These calculated values have been blurred a little, so none is exact

C on Si's site next to C on Si's site in α-quartz SiO2 (P3221) was studied in approximate HSE06 hybrid DFT (remark: C_Si–C_Si(0) may not be converged; the host may rearrange around C_Si–C_Si(-1)), where its transition level ε(−/0) measured down from the CBM equals 1.47 eV.
Within approximate HSE06 hybrid DFT, a Ta–H defect pair (Ta_{Hf}–H_{i}) in orthorhombic HfO2 (Pca21) is found to have a transition level ε(3−/2−) measured down from the CBM of 0.98 eV.